Estimates, from a fitted model

# ML-estimated band gap [eV]
HoTeI | 2.11
SmVS4 | 1.51
K2Hg3Se4 | 1.86
Rb4BiAs3Se7 | 1.08
CaTe0.4S0.6 | 3.80
Cd0.03Mg0.97O | 6.98
Mn2Co3Si3O12 | 2.50
Sr2CaSO6 | 5.55
AlAs0.14P0.86 | 2.29
Li0.95Zn0.05Ga0.03Ge1.97N3 | 3.80
As2BaO6 | 5.01
K4P2S4O3 | 4.16
GeBi2Sb2Se7 | 0.52
CaGa2Te4 | 1.01
Ge0.5Pb0.5Se | 0.79
RbHgRhSe3 | 1.24
Si0.97Al0.03 | 1.04
Na2TiSi3H2O10 | 4.41
Mg3AsSe4Br | 2.35
ScFeO2 | 2.37
Cu1.2Au0.8O | 1.90
Zn0.74Cd0.26S | 3.16
ZrMn2BrO4 | 2.96
HoMoO4F | 3.76